Neural-network predictions (not simulated directly):

When tetragonal Ag1 Au1 Sr4 (space group P4/mmm, #123) is calculated with ML-r2SCAN, the solar absorptance of an opaque sample is 36 %.

We ran ML-r²SCAN+rVV10 on monoclinic Bi1 Ge1 Te2 Y4 (space group P2/m, #10) and found that its solar absorptance of an opaque sample is 62 %.

We ran ML-r²SCAN+rVV10 on orthorhombic Ca7 Cu16 Ge1 Te24 (space group Cmc2$_{1}$, #36) and found that its solar absorptance of an opaque sample is 62 %.

When monoclinic Al3 Ba1 Fe9 (space group C2/m, #12) is calculated with ML-r2SCAN, the solar absorptance of an opaque sample is 39 %.

We ran ML-r2SCAN on cubic Gd1 O6 Sr2 W1 (space group Fm-3m, #225) and found that its solar absorptance of an opaque sample is 77 %.

We ran ML-r2SCAN on monoclinic Ag2 Cs3 Mg4 (space group C2/m, #12) and found that its solar absorptance of an opaque sample is 38 %.

We ran ML-r2SCAN on tetragonal Ir2 Pt4 Sr1 (space group I4/mmm, #139) and found that its solar absorptance of an opaque sample is 34 %.

When cubic Nb1 Pt1 Ta2 (space group Fm-3m, #225) is calculated with ML-r2SCAN, the solar absorptance of an opaque sample is 35 %.

We ran ML-r2SCAN on Cr2Ni5Ir (space group Pbam) and found that its solar absorptance of an opaque sample is 33 %.

When monoclinic P1 Pd1 Zn1 (space group P2$_{1}$/c, #14) is calculated with ML-r2SCAN, the solar absorptance of an opaque sample is 49 %.

We ran ML-r2SCAN on monoclinic Ga5 In5 Pd2 Zr2 (space group Cm, #8) and found that its solar absorptance of an opaque sample is 34 %.

We ran ML-r2SCAN on monoclinic As1 Ca2 Sn1 (space group P2$_{1}$/m, #11) and found that its solar absorptance of an opaque sample is 61 %.

We ran ML-r2SCAN on monoclinic C2 Nb1 Ti2 (space group C2/c, #15) and found that its solar absorptance of an opaque sample is 48 %.

We ran ML-r2SCAN on orthorhombic Ca1 In1 La2 (space group Immm, #71) and found that its solar absorptance of an opaque sample is 38 %.

When orthorhombic Co5 Ru1 Ta6 (space group Immm, #71) is calculated with ML-r2SCAN, the solar absorptance of an opaque sample is 45 %.

We ran ML-r2SCAN on tetragonal Ag4 Mg1 Ni1 Rh2 (space group P4/mmm, #123) and found that its solar absorptance of an opaque sample is 37 %.